Surrogate-model predictions for possibly hypothetical materials (not calculations):

Calculations on orthorhombic InAc3O6 (110) (Cmc21) with ML-r2SCAN+rVV10 yield an ionization energy of 4.78 eV. Calculations on the (11-20) surface of KYMo2O8 (P3) with ML-r2SCAN+rVV10 yield an ionization energy of 7.65 eV. With ML-DFT-r2SCAN, we obtain for the (111) surface of K2CoF4 (I4/mmm) an ionization energy of 3.52 eV. Calculations on monoclinic ScVO3 (100) (C2/m) with ML-DFT-r2SCAN yield an ionization energy of 3.74 eV. With ML-DFT-r2SCAN, we obtain for trigonal HfTlNaF6 (10-12) (P-31c) an ionization energy of 7.67 eV. Calculations on hexagonal lithia (11-26) (P63/mmc) with ML-r2SCAN+rVV10 yield an ionization energy of 3.70 eV. Calculations on rhombohedral VGd2O2S2 (0001) (R-3m) with ML-DFT-r2SCAN yield an ionization energy of 3.75 eV. With ML-DFT-r2SCAN, we obtain for monoclinic K7Cu8AcO16 (100) (P2/m) an ionization energy of 3.80 eV. With ML-r2SCAN+rVV10, we obtain for trigonal Dy2SiBr2 (0001) (P-3m1) (remark: 4f levels left out) an ionization energy of 4.70 eV. With ML-DFT-r2SCAN, we obtain for the (120) surface of Ag3GaSiO5 (P-4) an ionization energy of 5.92 eV. With ML-DFT-r2SCAN, we obtain for the (100) surface of Ca6ZrO8 (Fm-3m) an ionization energy of 4.57 eV. With ML-DFT-r2SCAN, we obtain for the (10-10) surface of C6H15NO4 (P-3) an ionization energy of 5.75 eV. With ML-DFT-r2SCAN, we obtain for orthorhombic ZnLu2O4 (410) (Pnma) an ionization energy of 5.60 eV. Calculations on the (10-10) surface of RbF (P63mc) with ML-DFT-r2SCAN yield an ionization energy of 5.66 eV. With ML-DFT-r2SCAN, we obtain for triclinic magnesium metagermanate (010) (P-1) an ionization energy of 7.10 eV. Calculations on triclinic ZnTiMnO5 (001) (P-1) with ML-r2SCAN+U yield an ionization energy of 6.85 eV. Calculations on tetragonal Ac3Ta2PaO12 (103) (I41/amd) with ML-DFT-r2SCAN yield an ionization energy of 5.92 eV. Calculations on orthorhombic BaSbO2F (012) (Cmcm) with ML-DFT-r2SCAN yield an ionization energy of 4.86 eV. Calculations on monoclinic In2ZnSiP4 (011) (Pc) with ML-r2SCAN+rVV10 yield an ionization energy of 5.46 eV. With ML-r2SCAN+rVV10, we obtain for tetragonal LaKS4 (112) (P4/nbm) an ionization energy of 4.46 eV. With ML-r2SCAN+rVV10, we obtain for rhombohedral In2YCsI6 (01-12) (R3) an ionization energy of 5.58 eV. With ML-r2SCAN+rVV10, we obtain for tetragonal lithium iodide (001) (P4/nmm) an ionization energy of 6.80 eV. Calculations on monoclinic AlCa3Li4SbN6 (20-1) (P2/m) with ML-DFT-r2SCAN yield an ionization energy of 3.34 eV. Calculations on orthorhombic Cs2Te2S (001) (Pnma) with ML-r2SCAN+rVV10 yield an ionization energy of 3.77 eV.